Estimated by a model fitted to DFT

Q: What does ML-r²SCAN give for Br migration by the vacancy mechanism in GeO2 (space group P42/mnm) (rutile, on O's site, paired with a vacancy of O, charge +3)?
A: The migration barrier is 2.59 eV.

Q: What does ML-predicted r²SCAN give for Hf migration by the interstitial mechanism in InGaAs2 (space group P-4m2) (ordered zinc-blende, charge +2)?
A: The migration barrier is 1.15 eV.

Task: estimate the ML-estimated r²SCAN result for Ta migration by the interstitial mechanism in Y3Al5O12 (space group Ia-3d) (garnet, charge +5).
Answer: migration barrier 1.81 eV

Task: estimate the estimated r²SCAN result for N migration by the interstitial mechanism in InP (space group F-43m) (zinc-blende, charge -1).
Answer: migration barrier 1.6 eV

Task: estimate the ML-r²SCAN result for Bi migration by the interstitial mechanism in Sc2O3 (space group Ia-3) (bixbyite, charge +3).
Answer: migration barrier 1.92 eV

Task: estimate the estimated r²SCAN result for Au(i) diffusion in diamond-cubic Ge (1+ charge state).
Answer: migration barrier 0.29 eV

Task: estimate the surrogate HSE result for Sr(i) diffusion in zircon-type ZrSiO4 (2+ charge state).
Answer: migration barrier 0.33 eV

Q: What does estimated r²SCAN give for vacancy-assisted diffusion of substitutional O on Co sites in hcp Co?
A: The migration barrier is 0.77 eV.

Q: What does ML-r²SCAN give for vacancy-assisted diffusion of substitutional N on O sites in polar orthorhombic HfO2 (1- charge state)?
A: The migration barrier is 2.82 eV.

Q: What does ML-estimated r²SCAN give for Re(i) diffusion in fluorite-type CaF2 (neutral charge state)?
A: The migration barrier is 1.79 eV.

Q: What does ML-r²SCAN give for vacancy-assisted diffusion of substitutional In on Zr sites in tetragonal ZrO2 (5- charge state)?
A: The migration barrier is 2.68 eV.

Task: estimate the ML-estimated HSE result for vacancy-assisted diffusion of substitutional Y on Si sites in 4H-SiC (2- charge state).
Answer: migration barrier 3.75 eV

Q: What does estimated HSE give for Zr migration by the vacancy mechanism in ZnO (space group P63mc) (wurtzite, on Zn's site, paired with a vacancy of Zn, charge 0)?
A: The migration barrier is 1.53 eV.

Task: estimate the ML-predicted HSE result for Ru(i) diffusion in wurtzite AlN (4+ charge state).
Answer: migration barrier 3.09 eV

Q: What does ML-HSE give for Sn migration by the interstitial mechanism in WS2 (space group P63/mmc) (bulk 2H, charge 0)?
A: The migration barrier is 1.1 eV.

Task: estimate the ML-predicted r²SCAN result for W migration by the interstitial mechanism in Ga2O3 (space group C2/m) (β-phase, charge +2).
Answer: migration barrier 1.27 eV

Q: What does ML-HSE give for C(i) diffusion in rutile SnO2 (2+ charge state)?
A: The migration barrier is 1.37 eV.

Task: estimate the ML-estimated r²SCAN result for W migration by the interstitial mechanism in Cu2O (space group Pn-3m) (cuprite, charge +4).
Answer: migration barrier 1.26 eV

Task: estimate the surrogate r²SCAN result for vacancy-assisted diffusion of substitutional La on Ti sites in rock-salt TiC.
Answer: migration barrier 5.15 eV

Q: What does ML-predicted HSE give for Br migration by the interstitial mechanism in CdTe (space group F-43m) (zinc-blende, charge +1)?
A: The migration barrier is 0.69 eV.

Q: What does ML-r²SCAN give for Se(i) diffusion in rhombohedral LiTaO3 (2+ charge state)?
A: The migration barrier is 1.62 eV.

Q: What does ML-predicted r²SCAN give for vacancy-assisted diffusion of substitutional Sr on Al sites in corundum Al2O3 (4- charge state)?
A: The migration barrier is 2.75 eV.

Task: estimate the ML-estimated HSE result for vacancy-assisted diffusion of substitutional I on O sites in rutile TiO2 (3+ charge state).
Answer: migration barrier 2.16 eV

Task: estimate the surrogate HSE result for Y migration by the vacancy mechanism in BAs (space group F-43m) (zinc-blende, on B's site, paired with a vacancy of B, charge -1).
Answer: migration barrier 3.86 eV

Q: What does ML-predicted r²SCAN give for vacancy-assisted diffusion of substitutional La on Zn sites in zinc-blende ZnTe (1- charge state)?
A: The migration barrier is 1.64 eV.

Q: What does ML-estimated r²SCAN give for vacancy-assisted diffusion of substitutional Ag on Ni sites in orthorhombic NiSi?
A: The migration barrier is 2.57 eV.

Task: estimate the ML-r²SCAN result for Fe migration by the vacancy mechanism in MgO (space group Fm-3m) (rock-salt, on Mg's site, paired with a vacancy of Mg, charge -3).
Answer: migration barrier 1.84 eV

Task: estimate the ML-predicted r²SCAN result for Cu(i) diffusion in ordered ferroelectric Hf0.5Zr0.5O2 (1+ charge state).
Answer: migration barrier 1.16 eV

Q: What does ML-predicted r²SCAN give for S migration by the interstitial mechanism in ZnSe (space group F-43m) (zinc-blende, charge 0)?
A: The migration barrier is 0.65 eV.

Task: estimate the ML-HSE result for Nb(i) diffusion in bixbyite In2O3 (1+ charge state).
Answer: migration barrier 1.83 eV

Q: What does ML-predicted r²SCAN give for vacancy-assisted diffusion of substitutional Fe on Au sites in fcc Au?
A: The migration barrier is 0.64 eV.

Q: What does ML-estimated HSE give for Sc(i) diffusion in bulk 2H-MoS2 (1+ charge state)?
A: The migration barrier is 1.4 eV.